Neural-network predictions (not first-principles results):

an ML model of a dielectric-dependent hybrid + spin-orbit coupling predicts that β-Al1.25In0.5Ga0.25O3/β-In0.25Ga1.75O3 on β-Ga2O3(−201) (remark: this method failed a lab check) has a valence-band edge of β-Al1.25In0.5Ga0.25O3 above that of β-In0.25Ga1.75O3 of -0.05 eV.